The numbers that follow are not calculations or measurements: all are machine-learned estimates of what the specified method would give. Some random noise has been added.

Estimated binding energy (neutral pair relative to its separate neutral parts, positive if bound) for the nearest-neighbour pair of the C_O substitutional defect and the Bi_O substitutional defect in rutile TiO2 (estimated HSE06): about 1.86 eV.
For an extra Mn atom between lattice sites directly beside a vacancy on the O sublattice in rutile SnO2, the association energy (energy released on pairing, with all species neutral) at the estimated HSE06 level of theory is 1.48 eV.
For SnO2 (P42/mnm) with a single Be atom replacing Sn sitting right next to one Ru atom in an interstitial position, estimated HSE06 gives the binding energy (energy released when two neutral defects form a neutral pair) as about 5.0 eV.
With exchange and correlation described by estimated HSE06, the defect binding energy (pair and separate parts all uncharged, positive means bound) for one Ge atom in place of a host Ti atom immediately neighbouring substitutional In on the Ti site in anatase TiO2 is 0.41 eV.
Evaluating the pair stabilization energy (energy saved by combining two neutral defects into a neutral complex) for ZrO2 with a single vanadium interstitial sitting right next to Ge on the Zr sublattice with estimated HSE06 gives 2.2 eV.
The pair binding energy for the nearest-neighbour pair of interstitial Zr and the Li interstitial in rutile TiO2 (remark: all defects neutral), according to estimated HSE06, is about 0.2 eV.
For reference, the estimated HSE06 pair binding strength (energy by which the neutral pair lies below its separate neutral constituents) for In on a host lattice site and interstitial vanadium side by side in diamond is 5.40 eV.
For the pair binding energy (energy of the isolated neutral defects minus that of the neutral pair) of the nearest-neighbour pair of C substituting for O and Br occupying one O site in wurtzite ZnO, estimated HSE06 yields 1.5 eV.
As for a single C atom replacing P with one Mn atom in an interstitial position as its nearest neighbour in zinc-blende InP, the pair binding strength (energy by which the neutral pair lies below its separate neutral constituents) with estimated HSE06 comes out at 2.00 eV.
With exchange and correlation described by estimated HSE06, the binding energy (energy released when two neutral defects form a neutral pair) for the product of the Au interstitial falling into a vacant O site in HfSiO4 is about 6.93 eV.
Question: For the V_N defect directly beside Sb at a site normally held by N in cubic BN, what is the defect binding energy (pair and separate parts all uncharged, positive means bound) in estimated HSE06? Answer: 2.5 eV.
Estimated HSE06 puts the pair binding energy for C substituting for Ga as a nearest neighbour of substitutional Ba on the Ga site in β-Ga2O3 (remark: all defects neutral) at about 4.0 eV.
The pairwise binding energy that estimated HSE06 assigns to one S atom in an interstitial position adjacent to the Sb-on-O substitution in Al2O3 (R-3c) (remark: all defects neutral) is 1.82 eV.
For N at an interstitial site and the Cd-on-La substitution on neighbouring sites in hexagonal La2O3, the estimated HSE06 pairing energy (isolated neutral defects minus neutral pair, positive if bound) is about 0.6 eV.
Property: binding energy; system: N occupying one O site adjacent to the Ag_i defect in fluorite CeO2 (remark: all defects neutral); estimated HSE06 value: 2.2 eV.
In the case of an interstitial Al atom directly beside interstitial Ti in Cu2O (Pn-3m), the neutral-pair binding energy (positive when the pair is more stable than its separate neutral parts) from estimated HSE06 is about 1.47 eV.
If estimated HSE06 is used for Ru substituting for B paired with an interstitial Cu atom at nearest-neighbour distance in zinc-blende BAs, the resulting pairing energy (isolated neutral defects minus neutral pair, positive if bound) is 1.50 eV.
With estimated HSE06, the pair binding energy for the Sn_Ga substitutional defect paired with an interstitial Pd atom at nearest-neighbour distance in Ga2O3 (C2/m) (remark: all defects neutral) is 0.49 eV.
